Output of a DFT surrogate for real and hypothetical materials (not first-principles results)

ML-r2SCAN+rVV10 and r2SCAN predicts that Ti2P2S6 (Pc) has a polaron-renormalized hole effective mass of 3.38 m0. ML-r²SCAN predicts that LiCaP (P4/nmm) has a polaron-renormalized hole effective mass of 0.71 m0. ML-r2SCAN+rVV10 and r2SCAN predicts that NaEuPS₄ (P2₁, No. 4) has a polaron-renormalized hole effective mass of 11.2 m0. ML-r2SCAN+rVV10 and r2SCAN gives K2P3 (Fmmm) a polaron-renormalized hole effective mass of 1.11 m0. ML-r²SCAN predicts that LiNb₃O₈ (lithium niobium oxide) (Ibam, No. 72) has a polaron-renormalized hole effective mass of 5.4 m0. ML-r²SCAN predicts that Lu₃AsO₃ (C2/m, No. 12) has a polaron-renormalized hole effective mass of 0.70 m0. ML-r2SCAN+rVV10 and r2SCAN gives Ba₂SnSb₄S₁₀ (P4₂/mbc, No. 135) a polaron-renormalized hole effective mass of 1.25 m0. ML-r²SCAN gives Li₂SbNbO₆ (R3, No. 146) a polaron-renormalized hole effective mass of 10.7 m0.